ML estimates (not simulated directly):

formula & symmetry & functional & direct absorption onset at α = 1 μm⁻¹ [eV] \\
\hline
C20H12CuN2O4 & P21/c & ML-r2SCAN+rVV10 shifted to the HSE06 gap & 3.66 \\
monoclinic Cs$_{4}$Ce$_{3}$GdNiGeS$_{9}$ & C2/m & ML-r2SCAN+rVV10 shifted to the HSE06 gap & 1.94 \\
monoclinic NaMgBO$_{3}$ & C2/c & ML-r2SCAN shifted to the HSE06 gap & 6.78 \\
C10H11As3O4 & I-4 & ML-r2SCAN+rVV10 shifted to the HSE06 gap & 5.20 \\
K4Mo5O17 & P-1 & ML-r2SCAN shifted to the HSE06 gap & 4.75 \\
triclinic C$_{11}$H$_{14}$N$_{3}$O$_{5}$P & P$\bar{1}$ & ML-r2SCAN+rVV10 shifted to the HSE06 gap & 4.10 \\
triclinic C$_{12}$H$_{8}$FN$_{3}$ & P$\bar{1}$ & ML-r2SCAN+rVV10 shifted to the HSE06 gap & 3.08 \\
RbK2PO4 & I-42m & ML-r2SCAN shifted to the HSE06 gap & 6.96 \\
orthorhombic CdReO$_{4}$Cl & Pmna & ML-r2SCAN shifted to the HSE06 gap & 4.83 \\
orthorhombic C$_{4}$H$_{7}$NO$_{2}$S & P2$_{1}$2$_{1}$2$_{1}$ & ML-r2SCAN+rVV10 shifted to the HSE06 gap & 5.88 \\
NaPb2LaSe4 & P2/m & ML-r2SCAN shifted to the HSE06 gap+SOC & 1.74 \\
triclinic Ge$_{20}$H$_{20}$CuN$_{2}$O$_{8}$ & P$\bar{1}$ & ML-r2SCAN+rVV10 shifted to the HSE06 gap & 2.80 \\
O16H24Cl4Sc2Zn & P1 & ML-r2SCAN+rVV10 shifted to the HSE06 gap & 6.54 \\
cubic NaBa$_{4}$B$_{3}$N$_{6}$ & Im$\bar{3}$m & ML-r2SCAN shifted to the HSE06 gap & 3.97 \\
triclinic C$_{15}$H$_{14}$InNOS & P$\bar{1}$ & ML-r2SCAN+rVV10 shifted to the HSE06 gap & 2.91 \\
monoclinic PbRuBr$_{6}$ (lead ruthenium bromide) & C2/m & ML-r2SCAN+rVV10 shifted to the HSE06 gap & 1.57 \\
Tl3Cr2US6 & C2/m & ML-r2SCAN shifted to the HSE06 gap & 1.40 \\
triclinic C$_{11}$H$_{19}$In$_{4}$O$_{4}$V & P$\bar{1}$ & ML-r2SCAN+rVV10 shifted to the HSE06 gap & 3.29 \\
triclinic BaSrVSnO$_{6}$ & P1 & ML-r2SCAN+U shifted to the HSE06 gap & 3.03 \\
tetragonal CaPm$_{31}$N$_{31}$S & I4mm & ML-r2SCAN shifted to the HSE06 gap+SOC & 0.99 \\
monoclinic Ba$_{6}$Te$_{5}$Se & C2/m & ML-r2SCAN+rVV10 shifted to the HSE06 gap & 2.78 \\
trigonal Rb$_{2}$LiRhCl$_{6}$ (rubidium lithium rhodium chloride) & P$\bar{3}$m1 & ML-r2SCAN+rVV10 shifted to the HSE06 gap & 3.67 \\
triclinic CsNa$_{2}$Ga$_{4}$SbTe$_{6}$ & P$\bar{1}$ & ML-r2SCAN+rVV10 shifted to the HSE06 gap & 1.78 \\
trigonal BaYBeAgS$_{4}$ & P3 & ML-r2SCAN shifted to the HSE06 gap+SOC & 2.87 \\
Cs2BiTe2I & P-3m1 & ML-r2SCAN+rVV10 shifted to the HSE06 gap & 2.09 \\
triclinic C$_{20}$H$_{15}$Bi$_{3}$O & P$\bar{1}$ & ML-r2SCAN+rVV10 shifted to the HSE06 gap & 3.36 \\
tetragonal Fr$_{2}$MnO$_{2}$ (francium manganese oxide) & I4/mmm & ML-r2SCAN+rVV10 shifted to the HSE06 gap & 2.80 \\
monoclinic Na$_{2}$YBiS$_{4}$ (sodium yttrium bismuth sulfide) & P2/m & ML-r2SCAN shifted to the HSE06 gap & 3.25 \\
orthorhombic Co$_{6}$Sn$_{2}$Hg$_{3}$Mo$_{2}$O$_{22}$ & P222$_{1}$ & ML-r2SCAN+U shifted to the HSE06 gap & 2.75 \\
ScInF6 & R-3 & ML-r2SCAN shifted to the HSE06 gap & 8.63 \\
triclinic C$_{12}$H$_{12}$Cl$_{2}$Ta$_{2}$O$_{3}$ & P$\bar{1}$ & ML-r2SCAN+rVV10 shifted to the HSE06 gap & 3.36 \\
orthorhombic La$_{2}$PtO$_{5}$ (lanthanum platinum oxide) & Cmcm & ML-r2SCAN shifted to the HSE06 gap & 2.27 \\